BaMgBeTe3 (Cmcm) by ML-r²SCAN → Tr(κ_L)/3 of the isotopically pure material at 300 K (BTE, r2SCAN functional) 1.17 W/(m K)